- As4TeO13 [Imma], at 300 K: ML-r2SCAN+U Γ_4ph as a percentage of Γ_total for heat-carrying phonons 8.0
- BaCuH4 [Cmc2_1], for T = 300 K: ML-r2SCAN Γ_4ph as a percentage of Γ_total for heat-carrying phonons 12.0
- Sr5Ra3Te8 [R-3m], for T = 300 K: ML-r2SCAN+rVV10 Γ_4ph as a percentage of Γ_total for heat-carrying phonons 12.2
- Rb4BeZn3Se6 [C2/m], for T = 300 K: ML-r2SCAN Γ_4ph as a percentage of Γ_total for heat-carrying phonons 13.8
- AgPaSbO6 [P42nm], at 300 K: ML-r2SCAN Γ_4ph as a percentage of Γ_total for heat-carrying phonons 6.1
- NaSn3GeRhO8 [Pm], for T = 300 K: ML-r2SCAN Γ_4ph as a percentage of Γ_total for heat-carrying phonons 8.5
- BaLa2MnSe5 [I4/mcm], for T = 300 K: ML-r2SCAN+rVV10 Γ_4ph as a percentage of Γ_total for heat-carrying phonons 11.9
- Ag4ZnP12 [P2_1/c], for T = 300 K: ML-r2SCAN+rVV10 Γ_4ph as a percentage of Γ_total for heat-carrying phonons 19.3
- La9AgSbPbS16 [Imma], at 300 K: ML-r2SCAN Γ_4ph as a percentage of Γ_total for heat-carrying phonons 9.5
- Ba2SnF6 [Cmce], for T = 300 K: ML-r2SCAN+U Γ_4ph as a percentage of Γ_total for heat-carrying phonons 16.6
- SrZn2As2 [Pnma], for T = 300 K: ML-r2SCAN Γ_4ph as a percentage of Γ_total for heat-carrying phonons 7.0
- Pb3P4O13 [P1], for T = 300 K: ML-r2SCAN Γ_4ph as a percentage of Γ_total for heat-carrying phonons 24.8
- Dy2SnS5 [Pbam], for T = 300 K: ML-r2SCAN Γ_4ph as a percentage of Γ_total for heat-carrying phonons 4.70
- Ba3Al2P4 [C2/c], for T = 300 K: ML-r2SCAN Γ_4ph as a percentage of Γ_total for heat-carrying phonons 7.3
- BiSbTe3 [R3m], for T = 300 K: ML-r2SCAN+rVV10 Γ_4ph as a percentage of Γ_total for heat-carrying phonons 8.9
- Ba9Fe2CoRh3O18 [P1], at 300 K: ML-r2SCAN+U Γ_4ph as a percentage of Γ_total for heat-carrying phonons 5.9